Properties predicted by machine learning for known or invented materials (not simulated directly):

According to ML-r2SCAN+rVV10 with HSE06 band edges, NiAl(110)/MgGa2O4(001) has an electron barrier of 1.3 eV.
According to ML-r2SCAN+rVV10 with HSE06 band edges, Cr(110) on MgTiO3(0001) (ilmenite structure) has an electron barrier of 0.7 eV.
At the ML-r2SCAN+rVV10 with HSE06 band edges level, Os(0001)/polar orthorhombic hafnia-type ZrO2(110) shows an electron barrier of 2.4 eV.
At the ML-r2SCAN+rVV10 with HSE06 band edges level, Fe(110) on MgO(001) (rock salt structure) shows an electron barrier of 3.2 eV.
At the ML-r2SCAN+rVV10 with HSE06 band edges level, NiAl(110)/Al2SiO5(101) shows an electron barrier of 2.7 eV.
According to ML-r2SCAN+rVV10 with HSE06 band edges, La(111)/AlN(11−20) has an electron barrier of 2.4 eV.
At the ML-r2SCAN+rVV10 with HSE06 band edges level, Cd(0001)/LiF(110) shows an electron barrier of 5.8 eV.
According to ML-r2SCAN+rVV10 with HSE06 band edges, NiAl(110)/ZnWO4(010) has an electron barrier of 0.4 eV.
According to ML-r2SCAN+rVV10 with HSE06 band edges, Pt3Sn(111)/rutile-type TiO2(100) has an electron barrier of 0.4 eV.
At the ML-r2SCAN+rVV10 with HSE06 band edges level, Au(001)/Na2O(111) shows an electron barrier of 2.6 eV.
At the ML-r2SCAN+rVV10 with HSE06 band edges level, Y(0001) on La2SiO5(−101) (X1 oxyorthosilicate structure) shows an electron barrier of 1.4 eV.
According to ML-r2SCAN+rVV10 with HSE06 band edges, In(101)/YAlO3(001) has an electron barrier of 3.2 eV.
According to ML-r2SCAN+rVV10 with HSE06 band edges, Cu3Au(111)/Sr-terminated SrHfO3(010) has an electron barrier of 2.8 eV.
At the ML-r2SCAN+rVV10 with HSE06 band edges level, Sb(0001)/HfSiO4(100) shows an electron barrier of 2.7 eV.
According to ML-r2SCAN+rVV10 with HSE06 band edges, W(110)/MgWO4(010) has an electron barrier of 0.5 eV.
At the ML-r2SCAN+rVV10 with HSE06 band edges level, Au(001) on Mg2SiO4(100) (olivine structure) shows an electron barrier of 4.2 eV.
At the ML-r2SCAN+rVV10 with HSE06 band edges level, CuPd(110)/Nb2O5(100) shows an electron barrier of 0.5 eV.
According to ML-r2SCAN+rVV10 with HSE06 band edges, Tl(0001)/CaSnO3(001) has an electron barrier of 0.7 eV.
According to ML-r2SCAN+rVV10 with HSE06 band edges, Pt3Sn(111)/MgF2(100) has an electron barrier of 3.1 eV.
According to ML-r2SCAN+rVV10 with HSE06 band edges, Re(0001)/LaGaO3(010) has an electron barrier of 2.5 eV.
At the ML-r2SCAN+rVV10 with HSE06 band edges level, Cu(001) on CaCO3(10−14) (calcite structure) shows an electron barrier of 3.5 eV.
At the ML-r2SCAN+rVV10 with HSE06 band edges level, Ru(0001)/Ta3N5(110) shows an electron barrier of 0.6 eV.
According to ML-r2SCAN+rVV10 with HSE06 band edges, Pd(111)/α-silicon nitride-type Si3N4(0001) has an electron barrier of 4.4 eV.
At the ML-r2SCAN+rVV10 with HSE06 band edges level, Pt(001) on ZnTiO3(0001) (ilmenite structure) shows an electron barrier of 2.6 eV.
According to ML-r2SCAN+rVV10 with HSE06 band edges, Ta(110) on LaInO3(010) (orthorhombic perovskite structure) has an electron barrier of 0.9 eV.
According to ML-r2SCAN+rVV10 with HSE06 band edges, Pd(111)/Ta2O5(110) has an electron barrier of 2.5 eV.
According to ML-r2SCAN+rVV10 with HSE06 band edges, Rh(001) on Ga2O3(11−20) (corundum structure) has an electron barrier of 1.2 eV.
At the ML-r2SCAN+rVV10 with HSE06 band edges level, TiAl(101) on CaWO4(001) (scheelite structure) shows an electron barrier of 1.0 eV.
At the ML-r2SCAN+rVV10 with HSE06 band edges level, CuAu(101)/polar orthorhombic hafnia-type ZrO2(110) shows an electron barrier of 2.5 eV.
According to ML-r2SCAN+rVV10 with HSE06 band edges, Ti(0001)/HfSiO4(100) has an electron barrier of 2.3 eV.
At the ML-r2SCAN+rVV10 with HSE06 band edges level, V(110)/CaWO4(001) shows an electron barrier of 1.1 eV.
At the ML-r2SCAN+rVV10 with HSE06 band edges level, Fe(110)/AlN(10−10) shows an electron barrier of 2.9 eV.